# Output of a DFT surrogate for real and hypothetical materials (not simulated directly)

Pd2HfMg (space group Pmmn) by ML-r²SCAN → R at λ = 450 nm 38.7 %
Sr6YPd17 (space group R3m) by ML-r²SCAN → R at λ = 450 nm 49.7 %
LaAuSi2 (space group R-3m) by ML-r²SCAN → R at λ = 450 nm 49.3 %
YPt3Ga4 (space group P4/mmm) by ML-r²SCAN → R at λ = 450 nm 44.7 %
La3Cr2Si7 (space group Cmmm) by ML-r²SCAN → R at λ = 450 nm 51.0 %
BaSc2Ir (space group R-3m) by ML-r²SCAN → R at λ = 450 nm 40.5 %
NbGaPtAl (space group Pmmm) by ML-r²SCAN → R at λ = 450 nm 46.6 %
Ca2O3Al2 (space group R-3m) by ML-r²SCAN → R at λ = 450 nm 26.6 %
VCo3Pd2 (space group Cmmm) by ML-r²SCAN → R at λ = 450 nm 65.3 %
Ni6MnAu5 (space group Cmmm) by ML-r²SCAN → R at λ = 450 nm 54.5 %
La2Zn5In (space group Cmcm) by ML-r²SCAN → R at λ = 450 nm 54.7 %
ScGa3Al2 (space group P4/mmm) by ML-r²SCAN → R at λ = 450 nm 73.3 %